Crystal; Symmetry; Theory; Hole mass [m_e]
Rb2Sc4O7; C2/c, #15; ML-r2SCAN; 3.9